CuInO2 (11-20)/ferroelectric orthorhombic ZrO2 (210)
functional: ML-r2SCAN+rVV10 with HSE06 band edges
valence band offset (CuInO2 relative to ZrO2): 2.13 eV

R-3m RbLuO2(0001) on P-4m2 AlInAs2(112) [zincblende (110)]
functional: ML-r2SCAN+rVV10 with HSE06 band edges
valence band offset (RbLuO2 relative to AlInAs2): 0.60 eV

P42/mnm MgH2(110) on F-43m InP(100), fit 2
functional: ML-r2SCAN+rVV10 with HSE06 band edges
valence band offset (MgH2 relative to InP): -2.25 eV

ZnGeP2 (100)/Se (10-10)
functional: ML-r2SCAN+rVV10 with HSE06 band edges
valence band offset (ZnGeP2 relative to Se): -0.15 eV

cubic C (100)/Cu2WS4 (001), lattice match 2
functional: ML-r2SCAN+rVV10 with HSE06 band edges
valence band offset (C relative to Cu2WS4): -0.07 eV

AlP (111)B/AlAsO4 (10-12), lattice match 2
functional: ML-r2SCAN+rVV10 with HSE06 band edges
valence band offset (AlP relative to AlAsO4): 3.33 eV

Li3NbO4 (110)/Cu2O (110)
functional: ML-r2SCAN+rVV10 with HSE06 band edges
valence band offset (Li3NbO4 relative to Cu2O): -3.09 eV

I41/amd TiO2(112) on P-43m Cu3NbSe4(100)
functional: ML-r2SCAN+rVV10 with HSE06 band edges
valence band offset (TiO2 relative to Cu3NbSe4): -2.75 eV

cubic ZnS (110)/AlAs (100)
functional: ML-r2SCAN+rVV10 with HSE06 band edges
valence band offset (ZnS relative to AlAs): -0.99 eV

SrO2 (001)/Ge (111)
functional: ML-r2SCAN+rVV10 with HSE06 band edges
valence band offset (SrO2 relative to Ge): -1.55 eV

Cu2ZnSiS4 (110)/HfS2 (0001)
functional: ML-r2SCAN+rVV10 with HSE06 band edges
valence band offset (Cu2ZnSiS4 relative to HfS2): 1.01 eV

SnO (001)/Lu2Ti2O7 (110)
functional: ML-r2SCAN+rVV10 with HSE06 band edges
valence band offset (SnO relative to Lu2Ti2O7): 2.88 eV

ZrCoBi (110)/rhombohedral Al2O3 (0001)
functional: ML-r2SCAN+rVV10 with HSE06 band edges
valence band offset (ZrCoBi relative to Al2O3): 3.69 eV

RuAl2 (111)/CuInSe2 (103)
functional: ML-r2SCAN+rVV10 with HSE06 band edges
valence band offset (RuAl2 relative to CuInSe2): 0.94 eV

WO3 (001)/Ta3N5 (001)
functional: ML-r2SCAN+rVV10 with HSE06 band edges
valence band offset (WO3 relative to Ta3N5): -2.19 eV

SrMg2Bi2 (0001)/InSe (0001) [P-6m2]
functional: ML-r2SCAN+rVV10 with HSE06 band edges
valence band offset (SrMg2Bi2 relative to InSe): 1.85 eV

R-3c LaAlO3(01-12) on Pnma Sr3GeO(010)
functional: ML-r2SCAN+rVV10 with HSE06 band edges
valence band offset (LaAlO3 relative to Sr3GeO): -3.62 eV

NiO (100)/PbZrO3 (001)
functional: ML-r2SCAN+rVV10 with HSE06 band edges
valence band offset (NiO relative to PbZrO3): 0.33 eV

WS2 (0001)/YPtSb (100)
functional: ML-r2SCAN+rVV10 with HSE06 band edges
valence band offset (WS2 relative to YPtSb): -1.25 eV

Zr3GeO8 (001)/AlInAs2 (001) [zincblende (100)]
functional: ML-r2SCAN+rVV10 with HSE06 band edges
valence band offset (Zr3GeO8 relative to AlInAs2): -4.08 eV

MnTe (10-10)/PtP2 (100)
functional: ML-r2SCAN+rVV10 with HSE06 band edges
valence band offset (MnTe relative to PtP2): 0.59 eV

Fm-3m NaCl(100) on P21/c LaVO4(011)
functional: ML-r2SCAN+rVV10 with HSE06 band edges
valence band offset (NaCl relative to LaVO4): 0.41 eV

CsAgO (110)/tetragonal BaTiO3 (100)
functional: ML-r2SCAN+rVV10 with HSE06 band edges
valence band offset (CsAgO relative to BaTiO3): 0.41 eV

LaInO3 (100)/Ag2GeS3 (100)
functional: ML-r2SCAN+rVV10 with HSE06 band edges
valence band offset (LaInO3 relative to Ag2GeS3): -1.34 eV